Machine-learning estimates, not calculations

We ran ML-estimated r²SCAN+rVV10 on a FePd(101) (P4/mmm)/Ir(110) (Fm-3m) junction and found that its work of separation is 4.47 J/m².
When a LuMg(100) (Pm-3m)/Ti2C(100) (Fd-3m) junction is calculated with ML-estimated r²SCAN+rVV10, the work of separation is 2.34 J/m².
We ran ML-estimated r²SCAN+rVV10 on a BaMoO3(100) (Pm-3m)/ZrSe3(001) (P21/m) junction (remark: this method failed a lab check: work of separation) and found that its work of separation is 1.38 J/m².
When Im-3m Ta(110) on C2/c SrGa4O7(001) is calculated with ML-estimated r²SCAN+rVV10 (remark: this method failed a lab check: work of separation), the work of separation is 2.86 J/m².
When an YSi(010) (Cmcm)/Si(100) (Fd-3m) junction is calculated with ML-estimated r²SCAN+rVV10 (remark: this method failed a lab check: work of separation), the work of separation is 1.91 J/m².
When a ZrMo2(111) (Fd-3m)/BN(0001) (P63/mmc) junction is calculated with ML-estimated r²SCAN+rVV10 (remark: this method failed a lab check: work of separation), the work of separation is 0.85 J/m².
We ran ML-estimated r²SCAN+rVV10 on a SrRuO3(010) (Pnma)/Ru2Si(001) (Pnma) junction and found that its work of separation is 2.8 J/m².
We ran ML-estimated r²SCAN+rVV10 on Pbca PdSe2(001) on Immm K2PtS2(011) and found that its work of separation is 0.43 J/m².
When a GdNbO4(110) (C2/c)/B6As(01-12) (R-3m) junction is calculated with ML-estimated r²SCAN+rVV10, the work of separation is 1.84 J/m².
When a Na2Te(111) (Fm-3m)/RuAs2(101) (Pnnm) junction is calculated with ML-estimated r²SCAN+rVV10, the work of separation is 0.56 J/m².
We ran ML-estimated r²SCAN+rVV10 on Sr-ended SrHfO3(101) covered by CuZn(110) (remark: this method failed a lab check: a work of adhesion's change between two substrates) and found that its work of separation is 1.05 J/m².
We ran ML-estimated r²SCAN+rVV10 on a Ta2C(0001) (P-3m1)/SrZn2P2(0001) (P-3m1) junction (remark: this method failed a lab check: work of separation) and found that its work of separation is 2.62 J/m².